Properties predicted by machine learning (not calculations):

formula; method; ρ_mass [g/cc]
a-Al₀.₁₃Ge₀.₂₁Se₀.₂₆S₀.₄; an ML model of a learned potential; 3.11
a-As₀.₁₁Sb₀.₀₅Te₀.₂₉S₀.₅₅; an ML model of a learned potential; 3.92
a-Si₀.₉₃Mg₀.₀₇O₁.₉₃; an ML model of a learned potential; 2.21
amorphous 88.9SiO2–6.7Y2O3–4.4Al2O3 (mol%); an ML model of a learned potential; 2.54
amorphous Si50Ti50 oxynitride with 11% N; an ML model of a learned potential; 3.11
a-SiMgLaOxNy (Si:Mg:La = 47:37:16, O:N = 80:20); an ML model of a learned potential; 3.55
amorphous As31Ge29Si11Te19Se10; an ML model of a learned potential; 4.70
a-Mg₀.₅Ge₀.₄₈Ti₀.₀₂O₁.₅; an ML model of a learned potential; 3.48